Machine-learning estimates, not calculations

ML-estimated r²SCAN predicts that diffusion of O-site Te via O vacancies in rock salt MgO [Fm-3m] (q = +2) has a migration barrier of 3.28 eV.
ML-predicted HSE predicts that Fe on Al's site next to Mo on Al's site in wurtzite AlN [P63mc] has a binding energy (positive if they attract) (Fe_Al(0) + Mo_Al(+3) → Fe_Al–Mo_Al(+3)) of -0.13 eV.
ML-estimated HSE gives Si on Zr's site next to Te on O's site in HfZrO4 [Pc] (an ordered alloy) a binding energy (positive if they attract) (Si_Zr(0) + Te_O(+4) → Si_Zr–Te_O(+4)) of 2.7 eV.
ML-predicted r²SCAN predicts that diffusion of C-site Ru via C vacancies in diamond-cubic C [Fd-3m] (q = 0) has a migration barrier of 8.01 eV.
ML-estimated HSE predicts that a complex of an In atom occupying a Si lattice site and a Sb atom occupying a Si lattice site in sinoite (Si2N2O) (remark: shallow levels aren't counted) has a transition level above valence band (0/-2) of 4.53 eV.
surrogate HSE predicts that B on Hf's site next to Si on Hf's site in monoclinic HfO2 [P21/c] has a binding energy (positive if they attract) (B_Hf(+2) + Si_Hf(+1) → B_Hf–Si_Hf(+3)) of 0.88 eV.
ML-predicted HSE predicts that a complex of a Lu atom occupying an Al lattice site and the F interstitial in theta-Al2O3 [C2/m] has a binding energy (positive if they attract) (between neutral defects) of 0.68 eV.
ML-predicted HSE predicts that N on P's site next to Sn on Ga's site in zinc-blende GaP [F-43m] has a binding energy (positive if they attract) (N_P(0) + Sn_Ga(+1) → N_P–Sn_Ga(+1)) of 0.04 eV.
estimated HSE gives a complex of a Ba atom occupying an In lattice site and a Si atom occupying a Ga lattice site in InGaZnO4 [P2/m] (alloy in an ordered configuration) (remark: shallow levels aren't counted) a transition level below conduction band (+1/0) of 2.41 eV.
ML-predicted HSE predicts that diffusion of interstitial S in zinc blende AlAs [F-43m] (q = +2) has a migration barrier of 1.27 eV.
ML-predicted r²SCAN predicts that diffusion of interstitial Ta in tetragonal SnO [P4/nmm] (q = +1) has a migration barrier of 1.26 eV.
ML-predicted HSE gives a complex of an As atom occupying a Zn lattice site and a Ga atom occupying a Zn lattice site in zincite (ZnO) a binding energy (positive if they attract) (As_Zn(+3) + Ga_Zn(+1) → As_Zn–Ga_Zn(+4)) of -1.4 eV.
ML-HSE gives a complex of a Cd atom occupying a Zn lattice site and the N interstitial in sphalerite ZnTe (remark: shallow levels aren't counted) a transition level above valence band (+1/0) of 0.15 eV.
surrogate HSE predicts that a complex of a Be atom occupying a Ca lattice site and a W atom occupying a Ca lattice site in cubic CaF2 (remark: shallow levels aren't counted) has a transition level above valence band (+2/+1) of 5.34 eV.
estimated HSE predicts that a complex of a Ba atom occupying a Ti lattice site and the Fe interstitial in anatase TiO2 [I4_1/amd] (remark: shallow levels aren't counted) has a transition level above valence band (+3/+2) of 1.15 eV.
ML-predicted HSE gives a complex of a N vacancy and the C interstitial in hexagonal GaN (remark: shallow levels aren't counted) a transition level below conduction band (+1/0) of 0.88 eV.
ML-predicted HSE predicts that a complex of a F atom occupying an O lattice site and a Se atom occupying an O lattice site in cubic Sc2O3 [Ia-3] (remark: shallow levels aren't counted) has a transition level above valence band (+5/+3) of 0.4 eV.
ML-estimated HSE predicts that B on Si's site next to interstitial Ni in 3C-SiC [F-43m] (remark: shallow levels aren't counted) has a transition level above valence band (+1/0) of 0.74 eV.
ML-estimated HSE gives Si on S's site next to interstitial H in 2H-WS2 [P63/mmc] a binding energy (positive if they attract) (between neutral defects) of 1.72 eV.
ML-estimated HSE predicts that diffusion of Ga-site La via Ga vacancies in β-Ga2O3 [C2/m] (q = -3) has a migration barrier of 2.32 eV.
surrogate HSE predicts that a complex of Sb at a substitutional site and the Na interstitial in diamond cubic Si has a binding energy (positive if they attract) (between neutral defects) of -0.05 eV.
surrogate r²SCAN gives diffusion of interstitial O in β-Si3N4 [P6_3/m] (q = +2) a migration barrier of 1.34 eV.
ML-HSE gives Ti on In's site next to interstitial Cu in bixbyite In2O3 [Ia-3] a binding energy (positive if they attract) (Ti_In(+1) + Cu_i(+1) → Ti_In–Cu_i(+2)) of -0.08 eV.
estimated HSE gives Te on As's site next to interstitial H in CuAu-I ordered InGaAs2 [P-4m2] (an ordered alloy) a binding energy (positive if they attract) (between neutral defects) of -0.19 eV.
estimated HSE gives a complex of a Sn atom occupying a La lattice site and the Ni interstitial in hexagonal La2O3 (remark: shallow levels aren't counted) a transition level above valence band (+2/+1) of 2.62 eV.
surrogate HSE gives a complex of a Re atom occupying a Zr lattice site and an Y atom occupying a Zr lattice site in baddeleyite (ZrO2) (remark: shallow levels aren't counted) a transition level above valence band (-2/-3) of 5.06 eV.
ML-r²SCAN gives diffusion of Ta-site O via Ta vacancies in rock salt TaC [Fm-3m] a migration barrier of 5.37 eV.
estimated HSE predicts that a complex of an Ag atom occupying a Zr lattice site and the Cr interstitial in zircon (ZrSiO4) has a binding energy (positive if they attract) (Ag_Zr(-1) + Cr_i(+3) → Ag_Zr–Cr_i(+2)) of 2.41 eV.
ML-estimated HSE gives a complex of a Ge atom occupying a Zn lattice site and a Si atom occupying a Zn lattice site in zinc blende ZnS [F-43m] (remark: shallow levels aren't counted) a transition level below conduction band (+2/0) of 0.95 eV.
estimated r²SCAN predicts that diffusion of interstitial Pd in α-quartz GeO2 [P3_121] (q = +3) has a migration barrier of 0.77 eV.
ML-HSE predicts that a complex of a C atom occupying a Te lattice site and a Cd vacancy in sphalerite-type CdTe has a binding energy (positive if they attract) (C_Te(+2) + v_Cd(0) → C_Te–v_Cd(+2)) of 1.23 eV.
ML-estimated HSE gives I on N's site next to W on B's site in BN [F-43m] (remark: shallow levels aren't counted) a transition level above valence band (0/-1) of 5.4 eV.